Values estimated by a neural network for possibly hypothetical materials (not calculations):

Calculations on amorphous SiO2/HfO2 with an oxide layer of 50% Ce and 50% Y with ML-DFT (r2SCAN) (remark: a learned potential made the glass; this method failed a lab check; the HfO2 is largely crystalline) yield a shift in threshold voltage of -0.45 V. Calculations on (Rb,Sr)Ox-inserted amorphous SiO2/HfO2 (inserted cations: 75% Rb, 25% Sr) with ML-DFT (r2SCAN) (remark: a learned potential made the glass; this method failed a lab check; the HfO2 is largely crystalline) yield a shift in threshold voltage of -2.01 V. With ML-DFT (r2SCAN), we obtain for (Sc,Rb)Ox-inserted amorphous SiO2/HfO2 (inserted cations: 75% Sc, 25% Rb) (remark: a learned potential made the glass; this method failed a lab check; the HfO2 is largely crystalline) a shift in threshold voltage of -0.68 V. Calculations on an amorphous SiO2/HfO2 stack with a layer of terbium oxide with ML-DFT (r2SCAN) (remark: a learned potential made the glass; this method failed a lab check; the HfO2 is largely crystalline) yield a shift in threshold voltage of -0.41 V.